These calculated values have been blurred a little, so none is exact

- β-Ga2O3 (space group C2/m), Al on Ga's site next to a vacancy of Ga: approximate HSE06 (remark: Al_Ga–v_Ga can rearrange into a lower defect) (-/0) acceptor level above the valence band 1.05 eV
- sapphire (Al$_{2}$O$_{3}$), oxygen vacancy defect: approximate HSE06 (0/+) donor level above the valence band 4.08 eV